Rough figures, taken from calculations and perturbed at random.

The diffusivity activation energy E$_A$ that approximate r2SCAN assigns to vacancy-mediated Al diffusion on the Rh sublattice in fcc rhodium (Fm-3m, cubic) is 3.1 eV.
With the approximate HSE06 functional, the 3D migration barrier for vacancy-mediated Sc diffusion on the In sublattice in zinc-blende indium phosphide (F-43m, cubic, triply negative) works out to about 1.55 eV.
Estimated (0/-) CTL above the VBM for the Y–Y complex (Y$_{Hf}$–Y$_{Hf}$) in zircon-type hafnium silicate (approximate PBE0): 0.9 eV.
The approximate HSE06 prediction for the binding energy of the complex (E$_F$ = E$_v$ + E$_g$/2, > 0 is attractive) of the As–B complex (As$_{Si}$–B$_{Si}$) in alpha-quartz silica is 1.0 eV.
Approximate r2SCAN puts the energy of segregation to the interface from within GaAs for interfacial Li_i in GaAs/Ge(110) (sheet concentration of 1.46×10¹⁴ atoms/cm²) at about -0.19 eV.
What does approximate HSE06 give for the metastable (3+/2+) CTL above the VBM of the B–N complex (B$_{Si}$–N$_{O}$) in hafnon (hafnium silicate)? about 2.5 eV.
Within the approximate r2SCAN approximation, the highest saddle-point energy for solute jumps for vacancy-mediated Ni diffusion on the Ca sublattice in fluorite-type calcium fluoride (Fm-3m, cubic, doubly negative, unpaired electrons: 2) takes the value 1.10 eV.
The value we adopt for the approximate HSE06 (VASP, unrelaxed, k points: 2) E$_{seg}$ relative to the bulk of B substituting for Si in atomic plane 2 of the interface between amorphous Ti$_{0.50}$(Si,Ge)0.50 and Si$_{0.5}$Ge$_{0.5}$ (site 1, coordinated by 1 Ge and 3 Si, sample 13) is about -0.35 eV.
